Values estimated by a neural network for materials that may not exist (not simulated directly)

## CaPbHgO4 (space group P2/m)
ML-r2SCAN shifted to the HSE06 gap results
maximum theoretical PV efficiency for a 0.5-micrometer-thick absorber (direct absorption only): 13.9 %

## Ba₂₇Mg₂Re₄Si₃N₃₀ (space group Pbcn, orthorhombic)
ML-r2SCAN shifted to the HSE06 gap results
maximum theoretical PV efficiency for a 0.5-micrometer-thick absorber (direct absorption only): 24.5 %

## SrScIO₆ (space group Pmn2₁, orthorhombic)
ML-r2SCAN shifted to the HSE06 gap results
maximum theoretical PV efficiency for a 0.5-micrometer-thick absorber (direct absorption only): 0.0 %

## SrCrTeS₆ (space group P-31c, trigonal)
ML-r2SCAN shifted to the HSE06 gap results
maximum theoretical PV efficiency for a 0.5-micrometer-thick absorber (direct absorption only): 26.5 %

## C19H24N4O2 (space group P1)
ML-r2SCAN+rVV10 shifted to the HSE06 gap results
maximum theoretical PV efficiency for a 0.5-micrometer-thick absorber (direct absorption only): 0.0 %

## InBi₂Te₂Pb₃S₄ (space group C2/m, monoclinic)
ML-r2SCAN shifted to the HSE06 gap results
maximum theoretical PV efficiency for a 0.5-micrometer-thick absorber (direct absorption only): 6.9 %

## BaAs₂SiO₈ (space group P-3, trigonal)
ML-r2SCAN shifted to the HSE06 gap results
maximum theoretical PV efficiency for a 0.5-micrometer-thick absorber (direct absorption only): 0.0 %

## NiMn3(PO4)4 (space group Pm)
ML-r2SCAN+U shifted to the HSE06 gap results
maximum theoretical PV efficiency for a 0.5-micrometer-thick absorber (direct absorption only): 16.6 %

## nickel cobalt fluoride (Ni₂CoF₆) (space group P-1, triclinic)
ML-r2SCAN+U shifted to the HSE06 gap results
maximum theoretical PV efficiency for a 0.5-micrometer-thick absorber (direct absorption only): 0.1 %

## K₅BrO₆ (space group C2/m, monoclinic)
ML-r2SCAN shifted to the HSE06 gap results
maximum theoretical PV efficiency for a 0.5-micrometer-thick absorber (direct absorption only): 2.9 %

## K2AgRhF6 (space group Fm-3m)
ML-r2SCAN shifted to the HSE06 gap results
maximum theoretical PV efficiency for a 0.5-micrometer-thick absorber (direct absorption only): 0.1 %

## SrAl₂Te₂S₆ (space group P-1, triclinic)
ML-r2SCAN+rVV10 shifted to the HSE06 gap results
maximum theoretical PV efficiency for a 0.5-micrometer-thick absorber (direct absorption only): 23.6 %

## YBiTe3 (space group P21/m)
ML-r2SCAN+rVV10 shifted to the HSE06 gap results
maximum theoretical PV efficiency for a 0.5-micrometer-thick absorber (direct absorption only): 23.1 %

## Ac₆N₃ClO₃F₂ (space group P2₁/m, monoclinic)
ML-r2SCAN+rVV10 shifted to the HSE06 gap results
maximum theoretical PV efficiency for a 0.5-micrometer-thick absorber (direct absorption only): 5.2 %

## Sr3Al2Bi4 (space group C2/c)
ML-r2SCAN shifted to the HSE06 gap + SOC results
maximum theoretical PV efficiency for a 0.5-micrometer-thick absorber (direct absorption only): 7.6 %

## indium mercury bromide (In₂HgBr₈) (space group C2/m, monoclinic)
ML-r2SCAN+rVV10 shifted to the HSE06 gap results
maximum theoretical PV efficiency for a 0.5-micrometer-thick absorber (direct absorption only): 2.7 %